Calculated results with some random noise added

1. Hf1 O4 Zr1 in Pc, #7, Y replacing Zr complexed with C replacing O, ordered alloy structure: approximate HSE06 pair binding energy (neutral pair from neutral constituents, > 0 is attractive) 3.14 eV
2. hexagonal GeO2, P replacing Ge complexed with P replacing Ge: approximate HSE06 (remark: the host may rearrange around P_Ge–P_Ge(0); the host may rearrange around P_Ge(-1)) pair binding energy (P(Ge)^{-1} + P(Ge)^{+1} → (P(Ge)-P(Ge))^{0}, > 0 is attractive) 1.13 eV
3. 4H-SiC, Si on the C site complexed with O replacing C: approximate HSE06 pair binding energy (O(C)^{0} + Si(C)^{0} → (O(C)-Si(C))^{0}, > 0 is attractive) 1.24 eV
4. alpha-Al2O3 in R-3c, #167, N replacing O complexed with Cl replacing O: approximate HSE06 pair binding energy (Fermi energy at mid-gap, > 0 is attractive) 0.61 eV
5. zincblende SiGe, Sb replacing Si complexed with As replacing Si, ordered alloy structure: approximate HSE06 pair binding energy (As(Si)^{+1} + Sb(Si)^{+1} + e⁻ → (As(Si)-Sb(Si))^{+1}, > 0 is attractive) -0.6 eV
6. cubic CdTe, H interstitial complexed with the H interstitial: approximate HSE06 pair binding energy (Fermi energy at the valence band edge, > 0 is attractive) 0.08 eV
7. cubic Y2O3 in Ia-3, F on O's site next to Hf on Y's site: approximate HSE06 pair binding energy (F(O)^{-1} + Hf(Y)^{-1} → (F(O)-Hf(Y))^{-2}, > 0 is attractive) 0.35 eV
8. tetragonal SrTiO3 in I4/mcm, Mg on Ti's site next to Nb on Ti's site: approximate HSE06 (remark: sensitive to the host's soft mode; the perfect host can distort, which the reference lacks; the host may rearrange around Mg_Ti(0)) pair binding energy (neutral pair from neutral constituents, > 0 is attractive) 2.13 eV
9. CuAu-I ordered InGaAs2 in P-4m2, Zn on Ga's site next to Zn on Ga's site, an ordered alloy: approximate HSE06 pair binding energy (neutral pair from neutral constituents, > 0 is attractive) -0.55 eV
10. beta-Ga2O3 in C2/m, Ca on Ga's site next to interstitial Li: approximate HSE06 pair binding energy (Ca(Ga)^{-1} + Li(i)^{+1} → (Ca(Ga)-Li(i))^{0}, > 0 is attractive) 0.15 eV
11. wurtzite AlN in P63mc, C on N's site next to Si on Al's site: approximate HSE06 pair binding energy (C(N)^{+1} + Si(Al)^{+1} → (C(N)-Si(Al))^{+2}, > 0 is attractive) -0.99 eV
12. fluorite CaF2, Na replacing Ca complexed with Na replacing Ca: approximate HSE06 pair binding energy (Na(Ca)^{-1} + Na(Ca)^{-1} → (Na(Ca)-Na(Ca))^{-2}, > 0 is attractive) -0.65 eV
13. wurtzite GaN, Li interstitial complexed with Mg replacing Ga: approximate HSE06 pair binding energy (Fermi energy at the conduction band edge, > 0 is attractive) 0.6 eV
14. hafnon (HfSiO4), Hf vacancy complexed with Si on the Hf site: approximate HSE06 (remark: Si_Hf–v_Hf(-4) may not be converged; v_Hf(-4) may not be converged) pair binding energy (Si(Hf)^{0} + V(Hf)^{-4} → (Si(Hf)-V(Hf))^{-4}, > 0 is attractive) 3.47 eV
15. hexagonal La2O3, Zr replacing La complexed with Hf replacing La: approximate HSE06 pair binding energy (Hf(La)^{+1} + Zr(La)^{+1} → (Hf(La)-Zr(La))^{+2}, > 0 is attractive) 0.28 eV
16. c-In2O3, N replacing O complexed with F replacing O: approximate HSE06 (remark: F_O–N_O(+5) may not be converged; N_O(+5) may not be converged) pair binding energy (Fermi level at the host's own trapped hole's level, > 0 is attractive) -1.11 eV
17. diamond-cubic Ge in Fd-3m, Bi on Ge's site next to interstitial F: approximate HSE06 pair binding energy (Fermi energy at the valence band edge, > 0 is attractive) 0.39 eV
18. baddeleyite (ZrO2), O vacancy complexed with N replacing O: approximate HSE06 pair binding energy (N(O)^{-1} + V(O)^{+1} → (N(O)-V(O))^{0}, > 0 is attractive) 0.35 eV
19. zinc-blende GaAs in F-43m, S on As's site next to Sn on Ga's site: approximate HSE06 pair binding energy (S(As)^{+1} + Sn(Ga)^{+1} + 2 e⁻ → (S(As)-Sn(Ga))^{0}, > 0 is attractive) 0.34 eV
20. monoclinic HfO2, Sc replacing Hf complexed with Al replacing Hf: approximate HSE06 (remark: the host may rearrange around Al_Hf–Sc_Hf(0)) pair binding energy (Al(Hf)^{0} + Sc(Hf)^{0} → (Al(Hf)-Sc(Hf))^{0}, > 0 is attractive) 1.21 eV
21. tetragonal SnO, N replacing O complexed with In replacing Sn: approximate HSE06 pair binding energy (In(Sn)^{-1} + N(O)^{-1} + 2 h⁺ → (In(Sn)-N(O))^{0}, > 0 is attractive) -0.14 eV
22. α-quartz SiO2 in P3_221, #154, Si vacancy complexed with Sn replacing Si: approximate HSE06 (remark: Sn_Si–v_Si(-4) may not be converged; Sn_Si–v_Si can rearrange into a lower defect; v_Si(-4) may not be converged) pair binding energy (Sn(Si)^{0} + V(Si)^{-4} → (Sn(Si)-V(Si))^{-4}, > 0 is attractive) 2.04 eV
23. anatase (TiO2), N replacing O complexed with N replacing O: approximate HSE06 (remark: a level of N_O–N_O may be missing) pair binding energy (neutral pair from neutral constituents, > 0 is attractive) 1.87 eV
24. Ga1 In1 O4 Zn1 in P2/m, #10, In vacancy complexed with Si replacing Ga, ordered alloy structure: approximate HSE06 (remark: Si_Ga–v_In(+1) can rearrange into a lower defect; the host may rearrange around Si_Ga–v_In(+1); Si_Ga–v_In can rearrange into a lower defect; the host may rearrange around v_In(0)) pair binding energy (Si(Ga)^{+1} + V(In)^{0} → (Si(Ga)-V(In))^{+1}, > 0 is attractive) 0.85 eV